Estimates for ideal, clean interfaces

Calculations on P21/c NdS2(100) on Pna21 BiInO3(100) with estimated r²SCAN+rVV10 yield a work of separation of 1.23 J/m².
With estimated r²SCAN+rVV10, we obtain for Fm-3m Ag(100) on P63/mcm Sc5Si3(10-10) a work of separation of 2.36 J/m².
With estimated r²SCAN+rVV10, we obtain for Pm-3m ZrIr3(100) on Pm-3m MgAu(110) a work of separation of 3.31 J/m².
With estimated r²SCAN+rVV10, we obtain for tetragonal Mo₂N(001) on hexagonal Hf(101̄1) a work of separation of 4.55 J/m².
With estimated r²SCAN+rVV10, we obtain for NaCl-type PaN(111) on B1 ThSe(100) a work of separation of 1.95 J/m².
Calculations on tetragonal NbAs(001) on orthorhombic Cs₂P₃(001) with estimated r²SCAN+rVV10 (remark: this method failed a lab check: work of separation) yield a work of separation of 0.4 J/m².
With estimated r²SCAN+rVV10, we obtain for hexagonal Nb₂GaC(101̄0) on cubic HfW₂(110) a work of separation of 3.69 J/m².
With estimated r²SCAN+rVV10, we obtain for Fd-3m ZrMo2(100) on R-3m CaCN2(01-12) (remark: this method failed a lab check: work of separation) a work of separation of 1.43 J/m².
With estimated r²SCAN+rVV10, we obtain for L12 VRh₃(100) on orthorhombic V₃B₄(001) a work of separation of 5.07 J/m².
With estimated r²SCAN+rVV10, we obtain for cubic TmAu(111) on hexagonal NbSe₂(0001) a work of separation of 2.02 J/m².
With estimated r²SCAN+rVV10, we obtain for I4/m Nb5Te4(110) on Fm-3m NaF(100) (remark: this method failed a lab check: work of separation) a work of separation of 0.21 J/m².
With estimated r²SCAN+rVV10, we obtain for trigonal Sc₂C(0001) on orthorhombic Y₃Ge₅(001) a work of separation of 2.74 J/m².